Estimates from a network trained on simulations for possibly hypothetical materials:

compound	theory	remark	result
amorphous SiScYOx (Si:Sc:Y = 64:25:11)	ML-HSE06	a learned potential made the glass	predicted gap with tail states 5.7 eV
amorphous As31Te69	ML-r²SCAN+D3	a learned potential made the glass	predicted E_g excluding tail states 0.9 eV
amorphous Si-Al-O-N (cation ratio Si:Al = 89:11, N/(N+O) = 0.36)	ML-r²SCAN	a learned potential made the glass	predicted gap with tail states 3.8 eV
amorphous silicon lanthanum oxide (La/(Si+La) = 0.22)	ML-r²SCAN	a learned potential made the glass	predicted gap with tail states 4.5 eV
amorphous Sc-Si-O-N (cation ratio Sc:Si = 74:26, N/(N+O) = 0.34)	ML-HSE06	a learned potential made the glass	predicted gap with tail states 3.9 eV
amorphous Ge–Si–Te–Se (20 at.% Ge, 13 at.% Si, 43 at.% Te and 24 at.% Se)	ML-HSE06	a learned potential made the glass	predicted E_g excluding tail states 1.6 eV
amorphous Si–Sb–Te–S (27 at.% Si, 8 at.% Sb, 8 at.% Te and 57 at.% S)	ML-r²SCAN+D3	a learned potential made the glass	predicted E_g excluding tail states 2.3 eV
amorphous Si–As–Te (14 at.% Si, 36 at.% As and 50 at.% Te)	ML-HSE06	a learned potential made the glass	predicted E_g excluding tail states 1.5 eV